Predictions of a model fitted to DFT:

Crystal & Space group & System & Method & Remark & Result \\
\hline
hexagonal Zr3Sc9Cr12Fe4Sb8 & P63mc & - & ML-r2SCAN & - & largest atomic moment 3.12 μB \\
Sr2CoTaO6 & Fm-3m & at 300 K & ML-r2SCAN+U & - & lattice thermal conductivity 8.7 W/(m K) \\
amorphous Zr42Ga35Sn23 oxide & - & - & ML-r2SCAN+rVV10 & a learned potential made the glass & mean coordination of the cations 5.70 \\
YAuRu2O6 & P1 & - & ML-r2SCAN & - & spin polarisation of current -6 % \\
Pb(111) on ZnTiO3(0001) (ilmenite structure) & - & - & ML-r2SCAN+rVV10 & - & spacing 2.27 Å \\
monoclinic Ba3Ce2PuN6 & C2/m & - & ML-r2SCAN shifted to the HSE06 gap & - & onset of direct absorption at 1 per μm 1.24 eV \\
Na3AcSc2Te6 & C2/m & - & ML-r2SCAN+rVV10 & - & predicted band gap with spin-orbit coupling 1.15 eV \\
triclinic AlVGa6Ni6Rh2 & P-1 & - & ML-r2SCAN & - & elastic constant (C13) 123 GPa \\
CuRu2Pt5Rh8 & P31m & - & ML-r2SCAN & - & interband ε2 (0.75 eV) 142 \\
orthorhombic CaTi2O5 & Pbam & substitutional Pd on the Ti site & ML-r2SCAN, against HSE06's band edges & - & defect's deepest level, from the nearer band edge 1.55 eV \\
tetragonal La2Ni4HfSb3 & P-4m2 & - & ML-r2SCAN & - & interband ε2 (1.25 eV) 19.4 \\
monoclinic C36H36Mo2O3Ni & C2 & - & ML-r2SCAN+rVV10 shifted to the HSE06 gap & - & refractive index at long wavelengths 1.86 \\